crystal & symmetry & case & method & remark & result \\
\hline
monoclinic C$_{14}$H$_{10}$BrN$_{3}$ & Cc, No. 9 & O at the Br position & ML-HSE06 & further charges may be stable & donor level (+/0) above E$_{v}$ 0.01 eV \\
monoclinic HfRhAg$_{3}$O$_{5}$ & Pc, No. 7 & - & ML-r2SCAN & - & optical dielectric constant calculated with r2SCAN 7.15 \\
rhombohedral Sn$_{3}$Co$_{2}$O$_{8}$ & R$\bar{3}$c, No. 167 & - & ML-r2SCAN & - & optical dielectric constant calculated with r2SCAN 4.35 \\
tetragonal Mo$_{2}$Si & I4/mcm, No. 140 & (211) facet & ML-r2SCAN & - & surface formation energy 2.53 J m⁻² \\
Pd(001) coating on Ta$_{2}$C(0001) (anti-CdI2 type) & - & - & ML-r2SCAN+rVV10 & this method failed a lab check & interface separation energy 5.71 J m⁻² \\
monoclinic Cu$_{4}$KAsS$_{4}$ & P2$_{1}$, No. 4 & - & ML-r2SCAN+rVV10 and HSE06 & - & electronic contribution to the dielectric constant 6.69 \\
WSi2 on AlP(001) & - & - & ML-r2SCAN & - & interfacial energy γ 2.05 J m⁻² \\
AlV3In3Cu3Te3Se7 & P21/c & - & ML-r2SCAN & - & optical dielectric constant calculated with r2SCAN 11.7 \\
cubic Mg$_{23}$La$_{6}$N & Fm$\bar{3}$m, No. 225 & - & ML-r2SCAN & - & room-temperature resistivity 137 μΩ·cm \\
trigonal Zn$_{6}$RhY$_{2}$ & P$\bar{3}$m1, No. 164 & - & ML-r2SCAN & - & formation energy per atom -0.42 eV/atom \\
Al2GaAg4SbO8 & P-3m1 & - & ML-r2SCAN & - & m$_{e}$* 0.52 m_0 \\
amorphous 67.9SiO$_{2}$·28.2Bi$_{2}$O$_{3}$·3.8GeO$_{2}$ & - & - & ML-r2SCAN+rVV10 & a learned potential made the glass & E 56 GPa \\